# Properties predicted by machine learning for materials that may not exist

Calculations on a native aluminum interstitial (Al$_{i}$) in monoclinic aluminium antimonate (space group C2/m, #12) with ML-r²SCAN with HSE06 band edges (remark: further charges may be stable) yield a transition level above valence band (+1/0) of 4.19 eV.